Estimates, from a fitted model

Meanwhile, the ML-estimated formation enthalpy of U2Si7Ir7 is -0.81 eV/atom.